Predictions of a model fitted to DFT for materials that may not exist (not calculations):

Task: estimate the ML-r²SCAN result for the orthorhombic GaSiY (011) surface [Imma].
Answer: E_vac − EF 3.37 eV

Q: What does ML-r2SCAN+rVV10 give for Sb2O3(100) with a CuZn(110) overlayer (remark: this method failed a lab check)?
A: The work of separation is 0.36 J/m^2.

Task: estimate the ML-r2SCAN with hybrid band edges result for amorphous Ca0.7Si0.3O1.3 on monolayer WSe2 (remark: a learned potential made the glass; this method failed a lab check).
Answer: electron tunneling barrier 2.83 eV

Task: estimate the ML-r2SCAN+rVV10 result for Ag(001) on TiN(001) (rock salt structure) (remark: this method failed a lab check).
Answer: work of separation 1.36 J/m^2

Q: What does ML-r²SCAN give for monoclinic AlNi2Si [P2_1]?
A: The B0 is 187 GPa.

Q: What does ML-r²SCAN give for SiTc on amorphous ZrO2 (remark: a learned potential made the glass; this method failed a lab check)?
A: The Φm,eff is 4.09 eV.

Task: estimate the ML-r²SCAN result for an amorphous SiO2/HfO2 gate stack with 50% Nd–50% Li oxide dipole layer (remark: a learned potential made the glass; this method failed a lab check; the HfO2 is largely crystalline).
Answer: ΔVth -0.751 V

Task: estimate the ML-HSE result for monoclinic FO4Tb3 [C2/m] (remark: 4f levels left out).
Answer: predicted electronic band gap 5.73 eV